Neural-network predictions for possibly hypothetical materials:

compound, space group, system, method, remark, result
YBi₂Rb₃S₆, "C2/m, No. 12", -, ML-r2SCAN+SOC, -, conduction spin splitting coefficient α 0.0000 eV Å
Al₂PdNi₅, "P4/mmm, No. 123", -, ML-r²SCAN, -, rms Fermi velocity 3.68 ×10⁵ m/s
ZnNaSbSe₄, "I-4, No. 82", Zn self-interstitial (Znᵢ), ML-HSE06, further charges may be stable, transition level below conduction band (+1/0) 0.96 eV
TiZr₃Te₂O₁₂, "R-3, No. 148", -, ML-r²SCAN, -, Young's modulus 134 GPa